{"compound": "SBi₃", "space_group": "Immm", "method": "ML-r2SCAN+rVV10", "interband ε2 at 1.25 eV": 30.1}
{"compound": "intermetallic BiMg₂Pt₂", "space_group": "C2/m", "method": "ML-r2SCAN meta-GGA", "interband ε2 at 1.25 eV": 26.4}
{"compound": "yttrium nickel germanide Y₂Ni₃Ge₅", "space_group": "Ibam", "method": "ML-r2SCAN meta-GGA", "interband ε2 at 1.25 eV": 27.6}
{"compound": "intermetallic BaPt₂In", "space_group": "P6₃/mmc", "method": "ML-r2SCAN meta-GGA", "interband ε2 at 1.25 eV": 14.0}
{"compound": "VCo6Al", "space_group": "P4/mmm", "method": "ML-r2SCAN meta-GGA", "interband ε2 at 1.25 eV": 46.4}
{"compound": "strontium calcium copper silicide SrCaCu₂Si₂", "space_group": "P-3m1", "method": "ML-r2SCAN meta-GGA", "interband ε2 at 1.25 eV": 18.6}
{"compound": "Mg4TiNi5Pt", "space_group": "C2/m", "method": "ML-r2SCAN meta-GGA", "interband ε2 at 1.25 eV": 32.5}
{"compound": "intermetallic Mg₂AuBi", "space_group": "P4/mmm", "method": "ML-r2SCAN meta-GGA", "interband ε2 at 1.25 eV": 24.0}
{"compound": "intermetallic CoBi₃", "space_group": "Pnma", "method": "ML-r2SCAN+rVV10", "interband ε2 at 1.25 eV": 31.7}
{"compound": "Na₂Cu₃Sb₄Au₃", "space_group": "Cmmm", "method": "ML-r2SCAN meta-GGA", "interband ε2 at 1.25 eV": 18.5}
{"compound": "intermetallic Ca₂PdAgSc₄", "space_group": "Amm2", "method": "ML-r2SCAN meta-GGA", "interband ε2 at 1.25 eV": 24.6}
{"compound": "intermetallic Ca₂La", "space_group": "P4/mmm", "method": "ML-r2SCAN meta-GGA", "interband ε2 at 1.25 eV": 25.1}
{"compound": "rubidium mercury cadmium antimonide Rb₂HgCdSb₂", "space_group": "P-6m2", "method": "ML-r2SCAN+rVV10", "interband ε2 at 1.25 eV": 4.83}
{"compound": "Ru₈Ge₂Te", "space_group": "C2/m", "method": "ML-r2SCAN meta-GGA", "interband ε2 at 1.25 eV": 48.4}
{"compound": "Mn₅CaBa₆SiGe₃", "space_group": "Cc", "method": "ML-r2SCAN meta-GGA", "interband ε2 at 1.25 eV": 16.0}
{"compound": "Gd3NiSi2", "space_group": "Pnma", "method": "ML-r2SCAN meta-GGA", "interband ε2 at 1.25 eV": 21.0}
{"compound": "intermetallic Sr₂AgSn", "space_group": "P4/mmm", "method": "ML-r2SCAN meta-GGA", "interband ε2 at 1.25 eV": 17.9}
{"compound": "Mg₂P₃Al₉", "space_group": "Cmcm", "method": "ML-r2SCAN meta-GGA", "interband ε2 at 1.25 eV": 51.0}
{"compound": "Si4Ni9Sn2Au3", "space_group": "P3m1", "method": "ML-r2SCAN meta-GGA", "interband ε2 at 1.25 eV": 25.9}
{"compound": "Lu₃Hf₂Ga₃Si₃AgSn₂", "space_group": "P-62m", "method": "ML-r2SCAN meta-GGA", "interband ε2 at 1.25 eV": 30.5}
{"compound": "nickel gold silicide Ni₃Au₂Si₈", "space_group": "Cmmm", "method": "ML-r2SCAN meta-GGA", "interband ε2 at 1.25 eV": 21.0}
{"compound": "lanthanum cobalt boride La₅Co₂B₆", "space_group": "R-3m", "method": "ML-r2SCAN meta-GGA", "interband ε2 at 1.25 eV": 26.4}
{"compound": "Ca₄Si₂In", "space_group": "R-3m", "method": "ML-r2SCAN meta-GGA", "interband ε2 at 1.25 eV": 15.0}
{"compound": "intermetallic MgCoAl₃", "space_group": "Pnma", "method": "ML-r2SCAN meta-GGA", "interband ε2 at 1.25 eV": 36.1}
{"compound": "Nb4PdGa2As", "space_group": "P-6m2", "method": "ML-r2SCAN meta-GGA", "interband ε2 at 1.25 eV": 32.7}
{"compound": "intermetallic V₁₄NbRh", "space_group": "Cmmm", "method": "ML-r2SCAN meta-GGA", "interband ε2 at 1.25 eV": 29.9}
{"compound": "intermetallic CePdCu", "space_group": "P-62m", "method": "ML-r2SCAN meta-GGA", "interband ε2 at 1.25 eV": 27.9}
{"compound": "intermetallic Hf₃VPd₄Sn₄", "space_group": "P-43m", "method": "ML-r2SCAN meta-GGA", "interband ε2 at 1.25 eV": 8.6}
{"compound": "Mg2RhPt", "space_group": "P4/mmm", "method": "ML-r2SCAN meta-GGA", "interband ε2 at 1.25 eV": 28.2}
{"compound": "intermetallic Sr₃CuZn₃", "space_group": "Imm2", "method": "ML-r2SCAN meta-GGA", "interband ε2 at 1.25 eV": 21.1}
{"compound": "intermetallic Ag₂AlSn", "space_group": "P4/mmm", "method": "ML-r2SCAN meta-GGA", "interband ε2 at 1.25 eV": 39.2}
{"compound": "SrMg6Ga", "space_group": "Amm2", "method": "ML-r2SCAN meta-GGA", "interband ε2 at 1.25 eV": 41.2}